{"formula": "HfMo2 on CdTe(110)", "xc": "ML-r²SCAN", "interface energy [J/m²]": 0.90}
{"formula": "V/H-terminated diamond(001) Schottky contact", "xc": "ML-r²SCAN", "interface energy [J/m²]": 2.86}
{"formula": "ScAs/AlSb(001) Schottky contact", "xc": "ML-r²SCAN", "interface energy [J/m²]": 0.92}
{"formula": "NbS/O-terminated diamond(001) Schottky contact", "xc": "ML-r²SCAN", "interface energy [J/m²]": -3.35}
{"formula": "YPb3 on GaN(000-1)", "xc": "ML-r²SCAN", "interface energy [J/m²]": 0.59}
{"formula": "Eu/AlGaN2(10-10) Schottky contact", "xc": "ML-r²SCAN", "interface energy [J/m²]": -0.15}
{"formula": "Pd5In3 on Si(111)", "xc": "ML-r²SCAN", "interface energy [J/m²]": 0.24}
{"formula": "ScCu2Ga on InAlAs2(110)", "xc": "ML-r²SCAN", "interface energy [J/m²]": 0.07}
{"formula": "ScRh on 4H-SiC(000-1)", "xc": "ML-r²SCAN", "interface energy [J/m²]": 1.70}
{"formula": "Ir2Si/AlSb(001) Schottky contact", "xc": "ML-r²SCAN", "interface energy [J/m²]": 0.35}
{"formula": "Zr3Cu4Si2/Si(001) Schottky contact, with Pt segregated at the interface", "xc": "ML-r²SCAN", "interface energy [J/m²]": 0.25}
{"formula": "YSb on Si(111), with segregated Al", "xc": "ML-r²SCAN", "interface energy [J/m²]": 0.65}
{"formula": "Er5Ga3/Ge(001) Schottky contact", "xc": "ML-r²SCAN", "interface energy [J/m²]": -1.09}
{"formula": "Be5Au/AlGaN2(000-1) Schottky contact", "xc": "ML-r²SCAN", "interface energy [J/m²]": -0.80}
{"formula": "Mo3P/4H-SiC(000-1) Schottky contact", "xc": "ML-r²SCAN", "interface energy [J/m²]": 1.88}
{"formula": "Lu3Si5 on diamond(111)", "xc": "ML-r²SCAN", "interface energy [J/m²]": 2.75}
{"formula": "HfRu/BAs(001) Schottky contact", "xc": "ML-r²SCAN", "interface energy [J/m²]": 1.16}
{"formula": "VIr3 on diamond(111)", "xc": "ML-r²SCAN", "interface energy [J/m²]": 3.90}
{"formula": "ScGa2/AlP(001) Schottky contact", "xc": "ML-r²SCAN", "interface energy [J/m²]": 0.50}
{"formula": "Co2Si/β-Ga2O3(001) Schottky contact", "xc": "ML-r²SCAN", "interface energy [J/m²]": 1.95}
{"formula": "ZrC/CdZnTe2(001) Schottky contact", "xc": "ML-r²SCAN", "interface energy [J/m²]": 0.57}
{"formula": "MgCu2/6H-SiC(0001) Schottky contact", "xc": "ML-r²SCAN", "interface energy [J/m²]": 1.59}
{"formula": "NbB/InP(001) Schottky contact", "xc": "ML-r²SCAN", "interface energy [J/m²]": 1.07}
{"formula": "Zr/Ga2AsSb(001) Schottky contact", "xc": "ML-r²SCAN", "interface energy [J/m²]": -1.58}